These calculated values have been blurred a little, so none is exact

approximate HSE06 gives the S monovacancy and one Cl atom in place of a host S atom on neighbouring sites in 2H-MoS2 in P63/mmc a binding energy (positive if they attract) (Cl_S(+1) + v_S(-1) → Cl_S–v_S(0)) of 0.7 eV.
approximate HSE06 predicts that a complex of nitrogen in place of one selenium atom and the tungsten vacancy in bulk 2H-WSe2 has a transition level above valence band (-1/-2) of 0.31 eV.
approximate r2SCAN predicts that the Zn interstitial in charge state 0 in Hf0.5Zr0.5O2 in hafnia's polar orthorhombic form, with Hf and Zr in alternate (001) planes has a migration barrier (along [1 0 0]) of 1.84 eV.
approximate HSE06 gives Be on Ga's site next to Sn on Ga's site in β-Ga2O3 an energy of the +1/0 transition above the valence band top of 0.98 eV.
approximate r2SCAN predicts that He atom at an interstitial site in Ta (bcc) has a long-range migration barrier (in all three dimensions) of 0.13 eV.
approximate HSE06 predicts that a single Ga atom replacing As directly beside the S_As substitutional defect in zinc-blende GaAs in F-43m has a complex binding energy for total charge 0 of 0.59 eV.
approximate r2SCAN gives Mo on the Zr site paired with a Zr vacancy in ZrN in Fm-3m (rock-salt) (remark: The lowest form has the vacancy as far from the guest as the definition allows, so they may repel, and be kept together only by the definition) an activation energy for migration (in all three dimensions) of 3.35 eV.
approximate HSE06 predicts that the Al_B-C_N complex in h-BN in P63/mmc has a binding energy associated with Al_B(0) + C_N(+1) → Al_B–C_N(+1) of 0.48 eV.
approximate HSE06 predicts that the S_P-S_P pair in 3C-GaP (remark: the host may rearrange around S_P–S_P(0)) has a +2/0 transition level relative to the CBM (downward) of 0.68 eV.
approximate r2SCAN gives the -6 state of Mg on the Ti site paired with a Ti vacancy in anatase TiO2 (remark: The guest and the vacancy have formal charges of one sign, so they may repel, and be kept together only by the definition) a hopping barrier for long-range diffusion (along [0 1 0]) of 1.88 eV.
approximate r2SCAN gives interstitially diffusing Sb, q = +3 in ZrSiO4 in I41/amd (zircon-type) a kinetic barrier to long-range diffusion (along [0 0 1]) of 1.35 eV.
approximate HSE06 predicts that the first-neighbour pair formed by substitutional Sr on the Hf site and the N-on-O substitution in ferroelectric orthorhombic HfO2 has a binding energy of the complex formed via N_O(-1) + Sr_Hf(-2) → N_O–Sr_Hf(-3) of -1.01 eV.